Surrogate-model predictions

surrogate HSE06 run on HfZrO4 (Pc), nearest-neighbor H(i)–Te(O) pair, an ordered alloy (remark: shallow levels aren't counted) finished: transition level above valence band (+5/+3) = 1.15 eV
ML-predicted HSE06 run on 2H-WSe2 (P6_3/mmc), nearest-neighbor Mn(i)–C(Se) pair finished: binding energy (positive if they attract) (C_Se(-1) + Mn_i(+1) → C_Se–Mn_i(0)) = 2.08 eV
ML-predicted HSE06 run on alpha-Al2O3 (R-3c), Hf on Al's site next to Y on Al's site finished: binding energy (positive if they attract) (between neutral defects) = 0.5 eV
estimated HSE06 run on ferroelectric orthorhombic HfO2, nearest-neighbor Mn(i)–La(Hf) pair (remark: shallow levels aren't counted) finished: transition level below conduction band (+2/+1) = 3.73 eV